Q: What does ML-r2SCAN+rVV10 give for bilayer PbCl4 (remark: this method failed a lab check)?
A: The reversible work of separation per unit interface area is 0.208 J/m2.

Task: estimate the ML-r2SCAN result for the crystalline TiCaN$_2$–a-HfSiO$_4$ interface (remark: a learned potential made the glass; this method failed a lab check).
Answer: effective workfunction Φ$_{eff}$ 3.99 eV

Task: estimate the ML-r2SCAN+D3 result for As$_{30}$Te$_{39}$Se$_{31}$ glass (remark: a learned potential made the glass).
Answer: energy of formation (E$_{form}$) 0.06 eV/atom

Q: What does ML-HSE06 give for a Si self-interstitial in Si$_2$CO$_6$ [Ima2] (remark: further charges may be stable)?
A: The trap level E$_t$ − E$_v$ (0/-) is 5.21 eV.

Task: estimate the ML-r2SCAN result for SrAs2TeO9 [P21] (at 300 K).
Answer: isotope-pure lattice thermal conductivity (LTC) 1.54 W/mK

Q: What does ML-r2SCAN+U give for columbite cadmium metatantalate?
A: The K$_0$ is 154 GPa.

Task: estimate the ML-r2SCAN+rVV10 with HSE06 band edges result for LiGa(100) [Fd$\bar{3}$m]/InGaSb$_2$(100) [P$\bar{4}$m2] [zincblende (110)] (remark: this method failed a lab check).
Answer: electron injection barrier -0.05 eV

Task: estimate the ML-r2SCAN result for RhCu24Al7 [Pm-3m].
Answer: rigidity modulus 49 GPa

Q: What does an ML model of a learned potential give for amorphous La46Sb40Sr14 oxynitride with 8% N?
A: The mass density is 5.29 g/cm^3.

Q: What does ML-r2SCAN+rVV10 give for a film of NbN(100) [Fm$\bar{3}$m] on GaN(110) [F$\bar{4}$3m] (remark: this method failed a lab check)?
A: The work of separation (WoS) is 1.90 J/m2.

Q: What does ML-r2SCAN+rVV10 give for LiScZrSe4 [Imma] (remark: without LO-TO splitting)?
A: The highest phonon wavenumber at q = 0 (without LO–TO splitting) is 320 1/cm.

Q: What does ML-r2SCAN give for MnTaO$_3$ [C2]?
A: The K$_0$ is 160 GPa.

Q: What does ML-PBEsol with spin–orbit coupling give for chromium ditelluride [C2]?
A: The intrinsic resistivity at 300 K is 76 micro-ohm cm.

Q: What does ML-r2SCAN give for Pt3W on amorphous HfO2 with 4.5 O/nm² between them (remark: a learned potential made the glass; this method failed a lab check)?
A: The effective workfunction Φ$_{eff}$ is 5.31 eV.

Q: What does ML-r2SCAN give for La10Ti2Zn3Ni15 [R-3m]?
A: The plasma frequency is 2.43 eV.

Task: estimate the ML-r2SCAN result for Sc$_9$Fe$_7$B$_2$Ir$_9$W [Imm2].
Answer: K$_0$ 179 GPa